Sc2MgS4 thiospinel, V_S^0, μ_S at the S-rich limit by ML-r2SCAN+rVV10 → energy of formation 4.66 eV
melt-quenched amorphous Ta2O5/TiO2-doped SiO2 (11.1 mol% Ta2O5 and 6.7 mol% TiO2) by ML-r2SCAN (remark: a learned potential made the glass) → per-atom formation energy -2.93 eV per atom
KPrS2 (P63/mmc) by ML-r2SCAN+rVV10 (remark: 4f levels left out) → predicted bandgap energy 2.61 eV
amorphous Sb25Ge42Te33 by ML-r2SCAN+rVV10 (remark: a learned potential made the glass) → density 5.67 g/cm³